Calculated results with some random noise added

When a complex of a single C atom replacing O and S on the O sublattice at nearest-neighbour separation in monoclinic HfO2 is calculated with approximate HSE06 (remark: a level of C_O–S_O may be missing), the ε(0/-2) − E_V is 3.89 eV.

We ran approximate HSE06 on Zn replacing a Si atom paired with a Na atom at an interstitial site in diamond cubic Si [Fd-3m] and found that its binding energy of the 0 complex is 1.06 eV.